These notes report only estimates from a machine-learned model of what the named methods would give, not calculations or measurements. Some random noise has been added.

As for a complex of an oxygen monovacancy and an interstitial scandium atom (V_{O}–Sc_{i}) in zinc oxide, the E_bind (positive if bound) for neutral pair from neutral constituents with ML-estimated hybrid DFT (HSE06) comes out at about 1.0 eV.
For the binding energy (positive if they attract) (between neutral defects) of a vacancy of W next to Cl on S's site in 2H-WS2 (P63/mmc), ML-estimated hybrid DFT (HSE06) yields about 1.54 eV.
For the binding energy (positive if they attract) (between neutral defects) of a vacancy of N next to As on Si's site in beta-Si3N4 (P63/m), ML-estimated hybrid DFT (HSE06) yields 2.9 eV.
If you need the binding energy of the complex (positive if bound) for neutral defects for a defect pair of a Bi-for-O substitution and an O self-interstitial in cubic Sc₂O₃ (Ia3̄), ML-estimated hybrid DFT (HSE06) gives 3.3 eV.
For the binding energy (positive if they attract) (between neutral defects) of Be on La's site next to interstitial Sc in hexagonal La2O3 (P-3m1), ML-estimated hybrid DFT (HSE06) yields 6.5 eV.
When the hydrogen-palladium pair (H_O–Pd_In) in bixbyite In2O3 (Ia-3) is treated with ML-estimated hybrid DFT (HSE06), the binding energy of the complex (neutral defects, energy cost of separating the pair) is about -0.1 eV.
Note that the ML-estimated hybrid DFT (HSE06) complex binding energy (neutral defects, positive = bound) for interstitial W complexed with interstitial vanadium in bixbyite indium oxide is 0.5 eV.
Next is a defect pair of the Pt interstitial and a substitutional Pd impurity at the La site in hexagonal lanthanum oxide (P3̄m1), where ML-estimated hybrid DFT (HSE06) puts the pairing energy (isolated defects minus complex) for neutral pair from neutral constituents at 2.4 eV.
When the Cu_Ge–Ru_i center in α-quartz germanium oxide is treated with ML-estimated hybrid DFT (HSE06), the complex binding energy (energy released on pairing) for neutral defects is about 6.1 eV.
In the case of interstitial Hf next to interstitial vanadium in ZrSiO4 (I41/amd), the pair binding energy for neutral pair from neutral constituents (positive means attraction) from ML-estimated hybrid DFT (HSE06) is 0.60 eV.
When the W interstitial paired with a Bi-for-N substitution in wurtzite GaN (P6$_3$mc) is treated with ML-estimated hybrid DFT (HSE06), the binding energy (positive if they attract) (between neutral defects) is 1.8 eV.
ML-estimated hybrid DFT (HSE06) pairwise binding energy for one H atom in place of a host Se atom and the Sn_Mo substitutional defect on neighbouring sites in monolayer MoSe2 (remark: all defects neutral): about 1.4 eV.
The complex binding energy for neutral defects (positive = bound) for the complex formed by Sc substituting for Ga and Ta substituting for Ga in CuAu-I ordered In0.5Ga0.5As (alloy in an ordered configuration), according to ML-estimated hybrid DFT (HSE06), is about 0.4 eV.
For N incorporated on the C sublattice next to interstitial Cl in 4H-silicon carbide, ML-estimated hybrid DFT (HSE06) gives the binding energy of the complex for neutral defects (energy released on pairing) as 2.40 eV.
The association energy (positive means attraction) for neutral pair from neutral constituents obtained with ML-estimated hybrid DFT (HSE06) for P on Al's site next to Se on O's site in α-Al2O3 (R-3c) is about 0.71 eV.
[ML-estimated hybrid DFT (HSE06)] The binding energy (positive = bound) for neutral pair from neutral constituents for a B interstitial complexed with a H interstitial in α-quartz GeO₂ (P3₁21) is 1.7 eV.
The ML-estimated hybrid DFT (HSE06) prediction for the binding energy of the complex (neutral pair from neutral constituents, energy cost of separating the pair) of an O monovacancy complexed with Ti-site vanadium in antiferrodistortive O3SrTi is 0.6 eV.
